- phosphorene monolayer in contact with Ir(111): ML-r²SCAN+rVV10 work of adhesion W_adh for rigid separation 3.42 J m⁻²
- PdSe2 monolayer in contact with In(101): ML-r²SCAN+rVV10 work of adhesion W_adh for rigid separation 0.63 J m⁻²
- BiOI monolayer in contact with Sn(100): ML-r²SCAN+rVV10 work of adhesion W_adh for rigid separation 0.30 J m⁻²
- PbI2 monolayer in contact with Pb(111): ML-r²SCAN+rVV10 work of adhesion W_adh for rigid separation 0.25 J m⁻²
- BiOBr monolayer in contact with VTe2: ML-r²SCAN+rVV10 work of adhesion W_adh for rigid separation 0.23 J m⁻²
- Bi2Se3 monolayer in contact with VTe2: ML-r²SCAN+rVV10 work of adhesion W_adh for rigid separation 0.26 J m⁻²
- WSSe monolayer (Se side down) in contact with Pd(100): ML-r²SCAN+rVV10 work of adhesion W_adh for rigid separation 1.32 J m⁻²
- monolayer InSe on Pt(100): ML-r²SCAN+rVV10 work of adhesion W_adh for rigid separation 1.39 J m⁻²
- GeS monolayer in contact with Cd(0001): ML-r²SCAN+rVV10 work of adhesion W_adh for rigid separation 0.50 J m⁻²
- SnSe2 monolayer in contact with Sb(0001): ML-r²SCAN+rVV10 work of adhesion W_adh for rigid separation 0.30 J m⁻²
- GaSe monolayer in contact with Ti3C2Cl2: ML-r²SCAN+rVV10 work of adhesion W_adh for rigid separation 0.23 J m⁻²
- GeSe monolayer in contact with Mo(100): ML-r²SCAN+rVV10 work of adhesion W_adh for rigid separation 4.95 J m⁻²